Approximate values: calculated results with some random noise added.

The value we adopt for the approximate r2SCAN intergranular segregation free energy of the I impurity in W at T = 700 K is -2.4 eV.
The short answer is that the approximate r2SCAN intergranular segregation free energy for the Ge impurity in Pt at T = 650 K is -0.5 eV.
In the case of the Sn impurity in Al at T = 600 K, the intergranular segregation free energy from approximate r2SCAN is about -0.6 eV.
Within the approximate r2SCAN approximation, the intergranular segregation free energy for the P impurity in Rh at T = 800 K takes the value -1.3 eV.
For the Ga impurity in Ir at T = 400 K, the intergranular segregation free energy expected from approximate r2SCAN is about -0.58 eV.
If you need the intergranular segregation free energy for the Ru impurity in Co at T = 400 K, approximate r2SCAN gives -0.3 eV.
Approximate r2SCAN puts the intergranular segregation free energy for the Y impurity in Ta at T = 400 K at about -1.29 eV.
With exchange and correlation described by approximate r2SCAN, the intergranular segregation free energy for the Nb impurity in Ag at T = 450 K is about 0.1 eV.
The approximate r2SCAN value of the intergranular segregation free energy for the Re impurity in Ni at T = 450 K is about -0.16 eV.
For the Ni impurity in Pt at T = 400 K, we find the approximate r2SCAN intergranular segregation free energy to be -0.39 eV.
The intergranular segregation free energy for the Mo impurity in Al at T = 750 K, according to approximate r2SCAN, is -0.30 eV.
Checked the approximate r2SCAN intergranular segregation free energy for Re-doped hcp-Co at 500 K and got about -0.27 eV.
The approximate r2SCAN number for the intergranular segregation free energy of the Li impurity in Ta at T = 650 K is about -1.09 eV.
Method: approximate r2SCAN; property: intergranular segregation free energy; structure: Y-doped hcp-Co at 650 K; value: -1.35 eV.
The approximate r2SCAN functional places the intergranular segregation free energy for the W impurity in Pd at T = 600 K at about -0.4 eV.
